| Crystal | Theory | Remark | per-atom formation energy [eV atom⁻¹] |
|---|---|---|---|
| amorphous La26.7Si11.5Y2.9O42.5N16.5 | ML-r2SCAN | a learned potential made the glass | -2.85 |
| amorphous Sc33.3Mg5.3Si2O59.3 | ML-r2SCAN | a learned potential made the glass | -3.40 |